Output of a DFT surrogate for materials that may not exist (not simulated directly).

According to ML-r2SCAN, Y2Ir5Cu5 [Pmmm] has an absorption cross section per unit volume of a small sphere in water from 700 to 1350 nm of 3.6 μm²/μm³.
At the ML-r²SCAN+rVV10 level, Na2ZrAs2S6 [C2/m] shows a predicted smallest direct band-gap energy E_g,dir of 1.7 eV.
According to ML-r2SCAN, Ca3Ag2 [Immm] has an imaginary relative permittivity (2nk) at 633 nm of 6.
At the ML-r2SCAN level, Sr2C3 [Fdd2] (at a temperature of 300 K) shows a κ_ph of 2.5 W m⁻¹ K⁻¹.